{"compound": "NiAl(110) in contact with Ta2O5(110)", "method": "ML-r2SCAN+rVV10", "remark": "this method failed a lab check", "work of separation [J/m^2]": 1.03}
{"compound": "RuAl(110) in contact with corundum-type Ga2O3(01−12)", "method": "ML-r2SCAN+rVV10", "remark": "this method failed a lab check", "work of separation [J/m^2]": 1.92}
{"compound": "Fe(110) on Ta2C(0001) (anti-CdI2 structure)", "method": "ML-r2SCAN+rVV10", "remark": "this method failed a lab check", "work of separation [J/m^2]": 5.36}
{"compound": "Cu3Au(111) on KBr(001) (rock salt structure)", "method": "ML-r2SCAN+rVV10", "remark": "this method failed a lab check", "work of separation [J/m^2]": 0.42}